Machine-learning estimates, not calculations

{"compound": "Fe2O3(0001)/LiNbO2(0001) interface", "method": "estimated r2SCAN+rVV10", "W_sep [J/m2]": 2.1}
{"compound": "AgGaSe2(101)/RuSe2(100) interface", "method": "estimated r2SCAN+rVV10", "W_sep [J/m2]": 0.8}
{"compound": "Fm-3m CsF(100) on P63/mmc BN(0001)", "method": "estimated r2SCAN+rVV10", "W_sep [J/m2]": 0.2}
{"compound": "V(110)/ZnTiO3(10−14) (ilmenite structure)", "method": "estimated r2SCAN+rVV10", "remark": "this method failed a lab check: a work of adhesion's change between two substrates", "W_sep [J/m2]": 3.2}
{"compound": "Mg(10-11)/Ni3P(100) interface", "method": "estimated r2SCAN+rVV10", "W_sep [J/m2]": 2.7}
{"compound": "RhTe(10-10)/RbCaF3(100) interface", "method": "estimated r2SCAN+rVV10", "remark": "this method failed a lab check: work of separation", "W_sep [J/m2]": 0.2}
{"compound": "AgGaS2(101)/Sr2ZnN2(001) interface", "method": "estimated r2SCAN+rVV10", "W_sep [J/m2]": 0.7}
{"compound": "IrO2(110)/SnS(100) interface", "method": "estimated r2SCAN+rVV10", "remark": "this method failed a lab check: work of separation", "W_sep [J/m2]": 1.5}
{"compound": "Na(100)/CrB(010) interface", "method": "estimated r2SCAN+rVV10", "W_sep [J/m2]": 1.2}
{"compound": "I-43m Pd16S7(110) on Fm-3m SrCl2(110)", "method": "estimated r2SCAN+rVV10", "remark": "this method failed a lab check: work of separation", "W_sep [J/m2]": 0.9}
{"compound": "ZnO(10-10)/BaS(100) interface", "method": "estimated r2SCAN+rVV10", "W_sep [J/m2]": 0.9}
{"compound": "Ni3N(11-21)/TiB(001) interface", "method": "estimated r2SCAN+rVV10", "W_sep [J/m2]": 5.1}
{"compound": "F-43m NiMnSb(100) on I-42d CdSnP2(100)", "method": "estimated r2SCAN+rVV10", "remark": "this method failed a lab check: work of separation", "W_sep [J/m2]": 2.3}
{"compound": "Sn(100)/TiGe2(111) interface", "method": "estimated r2SCAN+rVV10", "W_sep [J/m2]": 1.1}
{"compound": "V2C(010)/Tm(10-11) interface", "method": "estimated r2SCAN+rVV10", "W_sep [J/m2]": 3.9}
{"compound": "PbI2(0001)/Rb2Te(111) interface", "method": "estimated r2SCAN+rVV10", "W_sep [J/m2]": 0.2}